Predictions of a model fitted to DFT (not simulated directly).

| crystal | functional | remark | formation energy [eV/atom] |
|---|---|---|---|
| amorphous Zr75Si16P9 oxide | ML-r²SCAN+rVV10 | a learned potential made the glass | -3.43 |